In place of calculations or measurements, all entries below give a machine-learned model's estimate of what the named method would yield. Some random noise has been added.

In the ML-predicted r2SCAN description of calcium hexaboride-structured LaB6 (111) coated with Ba (110), with N at a coverage of 1.25 ML at the boundary (remark: not checked against measurements), the work of adhesion (energy per area to part the interface into relaxed surfaces, leaving the impurity where the energy is lower) is 1.8 J/m2.
For the Sc (0001)/spinel-structured MgAl2O4 (001) stack with Cl at 0.40 monolayer coverage between the layers (remark: not checked against measurements), we find the ML-predicted r2SCAN impurity-modified work of separation to be about 0.03 J/m2.
Based on ML-predicted r²SCAN+rVV10, the work of separation (relaxed, with the impurity staying on whichever surface gives the lower energy) for the Al (111)/Ti-terminated Mn5Si3-structured Ti5Si3 (0001) boundary decorated with Si at a coverage of 0.14 ML (remark: this method has passed no lab check, and failed one on pairs that react) is estimated at 2.7 J/m2.
If you need the relaxed separation work for a film of Ir (001) on TiO2 (100) (rutile type) with C at 4.9 atoms per nm² at the interface (remark: not checked against measurements), ML-predicted r2SCAN gives 0.1 J/m2.
Turning to the Pb (111)-on-B-terminated aluminium diboride-structured TaB2 (0001) interface carrying an amount of N equivalent to 0.57 ML (remark: not checked against measurements), the ML-predicted r2SCAN relaxed adhesion energy (work per area to split the interface, minimized over which surface keeps the impurity) amounts to 0.8 J/m2.
Our ML-predicted r²SCAN+rVV10 estimate of the impurity-modified work of separation for a film of Sn (100) on Ga2O3 (100) (β-gallia type) with F at a coverage of 1/4 ML at the interface (remark: this method failed a lab check: a work of adhesion's change between two substrates) is 0.57 J/m2.
For the relaxed work of separation (impurity left on the energetically preferred surface) for RuAl (110) in contact with HfO2 (111) (baddeleyite type) across an interface containing 4.1e14 atoms/cm² of F (remark: this method failed a lab check: a work of adhesion's change between two substrates), the ML-predicted r²SCAN+rVV10 value is 1.5 J/m2.
Density functional theory with ML-predicted r²SCAN+rVV10 puts the relaxed separation work (lower of the values for leaving the impurity on the film or on the substrate) for Cr (110) on Fe2P-structured Pd2Si (11-21) with B at 0.56 monolayer coverage trapped beneath the film (remark: this method has passed no lab check, and failed one on pairs that react) at 3.02 J/m2.
